Surrogate-model predictions

film of orthorhombic K₂PtS₂(011) on perovskite CaSnO₃(010) by estimated r2SCAN+rVV10 -> W_sep 0.63 J m-2
film of orthorhombic Ni₂Ge(100) on β′-NbRu(101) by estimated r2SCAN+rVV10 -> W_sep 3.69 J m-2
R-3m Al4C3(0001) on Fm-3m Ar(111) by estimated r2SCAN+rVV10 -> W_sep 0.18 J m-2
film of orthorhombic AgCuS(010) on double perovskite Ca₃WO₆(001) by estimated r2SCAN+rVV10 -> W_sep 0.86 J m-2
I4/mmm In(001) on Imm2 Cu2GeTe3(121) by estimated r2SCAN+rVV10 -> W_sep 0.91 J m-2
film of α-MoGe₂(001) on cubic RuSi(100) by estimated r2SCAN+rVV10 (remark: this method failed a lab check: work of separation) -> W_sep 3.58 J m-2
Pnma YCuS2(100) on I4/mmm Sr2TiO4(001) by estimated r2SCAN+rVV10 -> W_sep 0.51 J m-2
film of bcc W(110) on tetragonal Si₃Ge(112) [diamond structure (110)] by estimated r2SCAN+rVV10 (remark: this method failed a lab check: work of separation) -> W_sep 4 J m-2
film of monoclinic HfTe₃(001) on orthorhombic ZrPtGe(100) by estimated r2SCAN+rVV10 -> W_sep 2.29 J m-2
film of rhombohedral NaInS₂(101̄4) on orthorhombic LaScO₃(100) by estimated r2SCAN+rVV10 -> W_sep 0.88 J m-2
film of L12 Ni₃Si(100) on orthorhombic K₂PtS₂(011) by estimated r2SCAN+rVV10 (remark: this method failed a lab check: work of separation) -> W_sep 1.36 J m-2
film of A15 Cr₃Si(100) on orthorhombic Cu₂SnTe₃(010) by estimated r2SCAN+rVV10 -> W_sep 1.96 J m-2
R3m NiS(11-20) on Im-3m Na(100) by estimated r2SCAN+rVV10 -> W_sep 1.86 J m-2
Ca(111) coating on B-terminated AlB₂(0001) by estimated r2SCAN+rVV10 (remark: this method has passed no lab check, and failed one on pairs that react) -> W_sep 3.09 J m-2
Pm-3m HfIr3(100) on P42/n Zr3Si(100) by estimated r2SCAN+rVV10 -> W_sep 5.56 J m-2
film of tetragonal CuAu(110) on hexagonal PtSn(101̄0) by estimated r2SCAN+rVV10 -> W_sep 1.89 J m-2
film of stannite Cu₂CdGeTe₄(001) on half-Heusler LiAlGe(110) by estimated r2SCAN+rVV10 -> W_sep 0.8 J m-2
P63mc ZnO(10-10) on Fm-3m Na2S(111) by estimated r2SCAN+rVV10 -> W_sep 0.8 J m-2
film of tetragonal NbPd₃(112) on rhombohedral InF₃(011̄2) by estimated r2SCAN+rVV10 (remark: this method failed a lab check: work of separation) -> W_sep 1.72 J m-2
film of cubic PtAl(111) on cubic V₃Sn(111) by estimated r2SCAN+rVV10 -> W_sep 4.65 J m-2
Al₃Sc(111) coating on brookite-structured TiO₂(001) by estimated r2SCAN+rVV10 (remark: this method failed a lab check: a work of adhesion's change between two substrates) -> W_sep 1.58 J m-2
film of cubic YZn(100) on hexagonal Ru(0001) by estimated r2SCAN+rVV10 -> W_sep 3.77 J m-2
film of tetragonal VNi₃(001) on C15 YNi₂(110) by estimated r2SCAN+rVV10 -> W_sep 4.24 J m-2
film of tetragonal Ti₅Te₄(100) on fluorite-type HgF₂(111) by estimated r2SCAN+rVV10 (remark: this method failed a lab check: work of separation) -> W_sep 2.1 J m-2